# Output of a DFT surrogate

We ran ML-r2SCAN+rVV10 with HSE06 band edges on the Ba₅Sb₄ (201)/Mg₂NF (101) heterojunction and found that its VBM of Ba₅Sb₄ relative to Mg₂NF is 1.58 eV. We ran ML-r2SCAN+rVV10 on amorphous Ge89Ba11 oxynitride with 43% N (remark: a learned potential made the glass) and found that its E_form is -1.17 eV atom⁻¹. We ran ML-r2SCAN+rVV10 on monolayer GaTe on Pb(111) and found that its work of separation without relaxation is 0.33 J m⁻². We ran ML-DFT (r2SCAN) on a-ZrO₂ with a largely disordered BaTa metal gate (remark: a learned potential made the glass; this method failed a lab check) and found that its effective work function is 3.46 eV. When Ni₂₄Ga₄Al₇ [Immm] is calculated with ML-r2SCAN+rVV10, the bulk modulus K is 197 GPa. We ran ML-r2SCAN+rVV10 on Ra₃P₂S₈ [Pc] and found that its effective hole mass is 1.41 m0. When the (011̄5) facet of ScLaP₂ [R3̄m] is calculated with ML-DFT (r2SCAN), the γ_surf is 0.90 J m⁻². We ran ML-r2SCAN+rVV10 on Cu₂TeCl₆ [R3̄] and found that its effective hole mass is 8.2 m0.